GaSb/Al0.625In0.375As interface, pseudomorphic on GaSb(001) by ML-HSE06 with spin–orbit coupling (remark: this method failed a lab check) -> electron barrier from GaSb into In0.375Al0.625As -0.16 eV